According to ML-r2SCAN+rVV10, a (0 1 0) slab of NbI2Br2 (space group Immm) has a surface formation energy of 0.15 J m-2.
According to ML-r2SCAN+U+rVV10, a (10-11) slab of FrNiP3O9 (space group R32) has a surface formation energy of 0.72 J m-2.
At the ML-r2SCAN+rVV10 level, a (0 2 1) slab of Y3SbS6 (space group Cmc21) shows a surface formation energy of 0.57 J m-2.
At the ML-r2SCAN+rVV10 level, a (0 0 1) slab of CaZn3Se4 (space group Pmma) shows a surface formation energy of 0.47 J m-2.